In0.25Ga0.75As/AlAs0.0625P0.9375 on AlAs0.25P0.75(001); ML-HSE06 + spin-orbit coupling (remark: this method failed a lab check); valence band offset of In0.25Ga0.75As with respect to AlAs0.0625P0.9375: 1.27 eV
InAlP2(110)–CoAs interface; ML-r2SCAN; interfacial energy: 1.03 J/m²
Ti4C2ZnGa (space group P-6m2); ML-r2SCAN; compression modulus: 142 GPa
TiAgF6(0 0 1) surface (space group P-1), from the bulk band edges; ML-HSE06; valence band maximum below the vacuum level: 10.51 eV
Ba0.5Pb0.5SnO3/LaGaO3 interface, strained to BaSnO3 (001); an ML model of a dielectric-dependent hybrid + spin-orbit coupling (remark: this method failed a lab check); valence band offset of Ba0.5Pb0.5SnO3 with respect to LaGaO3: -0.10 eV
Th4NiS3(1 0 0) surface (space group I4/mmm); ML-r2SCAN+rVV10; work function Φ: 2.74 eV
In0.125Ga0.875As/In0.25Ga0.75As0.6875P0.3125 interface, strained to GaAs (001); ML-HSE06 + spin-orbit coupling (remark: this method failed a lab check); conduction band offset of In0.25Ga0.75As0.6875P0.3125 with respect to In0.125Ga0.875As: 0.09 eV
InAg2Lu2(1 0 0) surface (space group P4/mbm); ML-r2SCAN; work function Φ: 3.93 eV